Estimates, from a fitted model

Columns: ML-estimated volume per atom [Å³]; ML-estimated bulk modulus [GPa]; ML-estimated hardness [GPa]
ErH5Mn4SeN2O7, 11.3 65 2.9
Pmmm Sr2Tb2Co4O11, 11.3 140 10
AsH5BrO3, 12.2 15 0.79
Ho4Er5Si6, 23 80 5.0
Ba0.97Ca0.03Sr3Bi2O, 32 39 2.0
Ag2SnSeO6, 13.8 68 3.0
Yb2Al10Ru3, 16.2 130 7.2
Zn13Ir, 14.7 100 3.3
NdSiTe, 26 61 4.0
Sr3CaTa2O9, 14.0 130 8
K3EuSi3H2S10, 24 21 1.9
Ga5O12, 11.1 120 9
HoTa2In, 21 120 3.7
CuC5S2N3F5Br, 15.9 11 2.1
EuFeH4, 10.2 44 3.7
EuFeS3, 20 63 2.7
Ce0.12Dy2.88Co29Si4B10, 10.7 210 12
Mg7Te2P4H2O22, 11.4 80 5.8
ErH5C4SeN2O7, 10.6 32 2.0
Br5Cl4P2, 31 8 0.62
ZrAuLa, 25 73 2.8
Mo2H6PbCN2O10 (No. 14), 11.7 29 1.9
PH6, 11.5 3.7 0.8
LiP2O5, 11.9 42 4.2
Rb2Zn2S3O12 (No. 198), 14.5 34 2.9
Rb2Cr2H8C4Cl2O13, 12.8 23 2.2
P21/m Rb5AlS4, 32 21 0.8
La3Ag3Br2, 27 49 1.6
TiOS4, 21 19 2.2
Gd5In3O12, 14.8 150 8
La2P3H7NO13, 11.0 56 3.1
CsTiS2O8, 15.3 28 3.8